Values estimated by a neural network for materials that may not exist (not calculations).

ML-DFT-r2SCAN run on BaGe2P2 in P42mc finished: clamped-ion permittivity ε∞ computed with the r2SCAN functional = 11
ML-r²SCAN and r²SCAN+rVV10 run on BiCsSiTe4 in P21/c finished: high-frequency relative permittivity = 9
ML-r²SCAN0 run on ReFr3O5 in P-1 finished: high-frequency relative permittivity = 2.8
ML-DFT-HSE06 run on BiCa3H7Br4N8F6 in C2/m finished: high-frequency relative permittivity = 2.9